Estimated by a model fitted to DFT

| Crystal | Space group | Case | Method | Remark | Result |
|---|---|---|---|---|---|
| beta-Ga2O3 | - | boron–titanium defect pair (B_Ga–Ti_Ga) | estimated hybrid DFT (HSE06) | - | association energy ((B_Ga–Ti_Ga)^0 from B_Ga^0 + Ti_Ga^0, energy cost of separating the pair) 0.14 eV |
| 4H-SiC | P6_3mc, no. 186 | vacancy-mediated molybdenum diffusion on the carbon sublattice, charge state +3 | ML-predicted DFT (r2SCAN) | - | migration barrier 4.8 eV |
| beta-Si3N4 | P6_3/m, no. 176 | oxygen–tantalum defect pair (O_N–Ta_Si) | surrogate hybrid DFT (HSE06) | shallow levels aren't counted | (0/2−) defect level above the top of the valence band 4.14 eV |
| Si2N2O | Cmc21 | Cl on N's site next to Li on Si's site | ML-predicted hybrid DFT (HSE06) | shallow levels aren't counted | (0/−) defect level above the top of the valence band 2.7 eV |
| C | Fd-3m | Sb on C's site next to interstitial Mn | estimated hybrid DFT (HSE06) | shallow levels aren't counted | (+/0) defect level below the bottom of the conduction band 1.68 eV |
| c-In2O3 | - | phosphorus–zinc defect pair (P_O–Zn_In) | estimated hybrid DFT (HSE06) | - | association energy ((P_O–Zn_In)^0 from P_O^+ + Zn_In^-, energy cost of separating the pair) 1.34 eV |
| Si | - | nickel–hydrogen defect pair (Ni_Si–H_i) | ML-hybrid DFT (HSE06) | shallow levels aren't counted | (+/0) defect level below the bottom of the conduction band 0.79 eV |
| sapphire (Al2O3) | - | titanium–fluorine defect pair (Ti_Al–F_i) | ML-predicted hybrid DFT (HSE06) | - | association energy ((Ti_Al–F_i)^0 from Ti_Al^+ + F_i^-, energy cost of separating the pair) 1.1 eV |
| m-ZrO2 | - | beryllium–niobium defect pair (Be_Zr–Nb_Zr) | ML-estimated hybrid DFT (HSE06) | - | association energy ((Be_Zr–Nb_Zr)^- from Be_Zr^2- + Nb_Zr^+, energy cost of separating the pair) 0.65 eV |
| aluminum arsenide (AlAs) | - | hafnium–chromium defect pair (Hf_Al–Cr_i) | surrogate hybrid DFT (HSE06) | - | association energy ((Hf_Al–Cr_i)^2+ from Hf_Al^+ + Cr_i^+, energy cost of separating the pair) -0.13 eV |
| zircon-type HfSiO4 | I4_1/amd, no. 141 | migration of the manganese interstitial, charge state +2 | ML-DFT (r2SCAN) | - | migration barrier 0.45 eV |
| baddeleyite-type HfO2 | - | complex formed by interstitial copper and interstitial vanadium | ML-hybrid DFT (HSE06) | - | association energy ((Cu_i–vanadium_i)^2+ from Cu_i^+ + vanadium_i^+, energy cost of separating the pair) 0.23 eV |